a-B48N11Si41 (2.118 g/cm3) was studied in ML-r2SCAN+rVV10 (remark: a learned potential made the glass), where its Young's modulus E equals 134 GPa.

the amorphous SiO2/HfO2 interface modified by an oxide layer of 75 at.% Zr and 25 at.% Mo on a cation basis was studied in ML-DFT (r2SCAN) (remark: a learned potential made the glass; this method failed a lab check; the HfO2 is largely crystalline), where its threshold voltage shift equals -0.14 V.

a WC contact on ZnS(001) was studied in ML-r2SCAN with HSE06 band edges (remark: this method failed a lab check), where its Schottky barrier to the conduction band equals 1.2 eV.

Within ML-r2SCAN+rVV10 with HSE06 band edges, P3121 BeF2(10-10) on P-3m1 CaCd2Sb2(0001) is found to have a band offset VBM(BeF2) − VBM(CaCd2Sb2) of -7.2 eV.

Within ML-DFT (r2SCAN), monoclinic As2O2(TeO3) (No. 5) is found to have an ε∞ of 4.1.

Within ML-DFT (r2SCAN), orthorhombic BaCa3Ge2Sn2Po6Te2 (No. 69) is found to have a shear elastic modulus of 20 GPa.

Tl2CuAsO4 (P21) was studied in ML-r2SCAN+U, where its heat of formation equals -1.1 eV atom⁻¹.

Fe(110) on KCl(001) (rock salt structure) was studied in ML-r2SCAN+rVV10 with HSE06 band edges, where its Schottky barrier to the conduction band equals 2.3 eV.

Within ML-r2SCAN+rVV10, InP(110) (F-43m) covered by Ru2B3(10-10) (P6_3/mmc) (remark: this method failed a lab check) is found to have a work of separation of 2.0 J/m^2.

Within ML-r2SCAN+rVV10 with HSE06 band edges, the interface between Pt3Sn(111) and Ga2O3(01−12) (corundum structure) is found to have a Schottky barrier to the conduction band of 1.7 eV.

monoclinic Ca4O3S (No. 13) was studied in ML-r2SCAN+rVV10, where its electron band mass equals 0.6 m0.

A Sc monovacancy in monoclinic ScAs3S6 (No. 11) (in the growth that favours it most) was studied in ML-r2SCAN+rVV10 with HSE06 band edges (remark: further charges may be stable), where its formation energy with the Fermi level at midgap equals 0.7 eV.

amorphous As7Ge5S88 was studied in an ML model of a learned potential, where its mass density ρm equals 2.2 g cm⁻³.

A neutral Ru monovacancy in orthorhombic Ta3Ru (No. 71) (Ru-rich) was studied in ML-DFT (r2SCAN), where its formation energy equals 3.6 eV.

Within ML-DFT (r2SCAN), orthorhombic Ti2AlVIr3Ru4 (No. 25) is found to have a plasma frequency ωp of 3.5 eV.

Hg0.25Zn0.75S/AlP0.9375Sb0.0625 on GaP(001) was studied in ML-HSE06 with spin–orbit coupling (remark: this method failed a lab check), where its band offset CBM(AlP0.9375Sb0.0625) − CBM(Hg0.25Zn0.75S) equals 0.1 eV.

cubic Rb2LiYbF6 (No. 225) was studied in ML-r2SCAN+U, where its electron band mass equals 43 m0.

Within ML-DFT (r2SCAN), monoclinic Na3CeBr6 (No. 15) is found to have a r2SCAN-BTE orientationally averaged lattice thermal conductivity at 300 K in the isotopically pure limit of 0.6 W m⁻¹ K⁻¹.

P-3m1 Ta2C(01-11) on P3121 GeO2(10-10), fit 2 was studied in ML-r2SCAN+rVV10 with HSE06 band edges (remark: this method failed a lab check), where its Schottky barrier to the conduction band equals 0.9 eV.

a TiGe2 contact on GaAs(110) was studied in ML-DFT (r2SCAN), where its interface energy per unit area equals 1.0 J/m^2.

Within ML-r2SCAN+rVV10, TeO3(0001) (R-3c) covered by GeTe(11-20) (R3m) (remark: this method failed a lab check) is found to have a work of separation of 2.6 J/m^2.

tetragonal MgV4Al8 (No. 139) was studied in ML-DFT (r2SCAN), where its plasma frequency ωp equals 2.2 eV.

orthorhombic Ca3Ta2Be3B2O14 (No. 31) was studied in ML-DFT (r2SCAN), where its electronic part of the relative permittivity at the r²SCAN level equals 3.6.

An Ag monovacancy in tetragonal Ag2MgCS4 (No. 121) was studied in ML-r2SCAN with HSE06 band edges (remark: further charges may be stable), where its (-/0) charge transition level above the VBM equals 0.3 eV.

InAs/GaP on InP(001) was studied in ML-HSE06 with spin–orbit coupling (remark: this method failed a lab check), where its band offset VBM(InAs) − VBM(GaP) equals 0.2 eV.

Within ML-r2SCAN+rVV10 with HSE06 band edges, a LiBr(110) (Fm-3m)/GaN(110) (F-43m) junction, coincidence cell 3 is found to have a band offset VBM(LiBr) − VBM(GaN) of -1.0 eV.

an AuLa/a-ZrO2 gate stack was studied in ML-DFT (r2SCAN) (remark: a learned potential made the glass; this method failed a lab check), where its effective metal work function equals 3.6 eV.

monoclinic Mn3FeB4 (No. 6) was studied in ML-DFT (r2SCAN), where its average linear thermal expansivity at T = 300 K equals 8 10⁻⁶/K.

hexagonal Ti25Ga3N20 (No. 194) was studied in ML-DFT (r2SCAN), where its compression modulus equals 239 GPa.

The (110) surface plane of tetragonal CaBeGe (No. 109) was studied in ML-DFT (r2SCAN), where its work function Φ equals 3.7 eV.

Within ML-r2SCAN+rVV10, the interface between Al(111) and ZnO(11−20) (wurtzite type) (remark: this method failed a lab check) is found to have a work of separation of 1.5 J/m^2.

Within ML-r2SCAN+rVV10, tetragonal Sr2Pd4FBi3 (No. 115) is found to have a predicted band gap of 0.0 eV.